formula	space group	method	result
CsHfNaTe3	C222_1, no. 20	ML-r²SCAN	high-frequency dielectric constant ε∞ 6.1
CaTe	Fm-3m	ML-r²SCAN	electronic part of the relative permittivity at the r²SCAN level 5.9
CrCu7O28Sr16	P1, no. 1	ML-r²SCAN+U and PBEsol+U	high-frequency dielectric constant ε∞ 7.6
F2H2MgZn	Pca2_1, no. 29	ML-r²SCAN	electronic part of the relative permittivity at the r²SCAN level 2.7
AlLiNi3O8	R-3m, no. 166	ML-r²SCAN+U and HSE06	high-frequency dielectric constant ε∞ 5.9
Al4Ni2O18Si5	Cccm, no. 66	ML-HSE	high-frequency dielectric constant ε∞ 2.5
Li24FeNb7O28	P1	ML-HSE	high-frequency dielectric constant ε∞ 4.0
RbTaSe3	Cc	ML-r²SCAN	electronic part of the relative permittivity at the r²SCAN level 7.4
MnO7V2	P-1, no. 2	ML-r²SCAN+U and HSE06	high-frequency dielectric constant ε∞ 5.0
Ge5O15TiZr4	Cm, no. 8	ML-HSE	high-frequency dielectric constant ε∞ 4.5
C4N4Se	P212121	ML-r²SCAN	electronic part of the relative permittivity at the r²SCAN level 3.4
YAu8Sc7S16	Pm	ML-r²SCANh	high-frequency dielectric constant ε∞ 7.1